Machine-learning estimates, not calculations

[ML-r2SCAN+rVV10] cubic ZrRu (100)/tetragonal molybdenum disilicide (001) interface: work of separation = 5.52 J/m²
[ML-r2SCAN+rVV10] platinum (111)/C49-structured hafnium disilicide (101) interface (remark: this method has passed no lab check, and failed one on pairs that react): work of separation = 4.28 J/m²
[ML-r2SCAN+rVV10] cubic iridium (110)/cubic lanthanum nitride (100) interface (remark: this method failed a lab check: work of separation): work of separation = 2.84 J/m²
[ML-r2SCAN+rVV10] cubic BaMoO3 (100)/hexagonal hafnium (10-11) interface: work of separation = 3.68 J/m²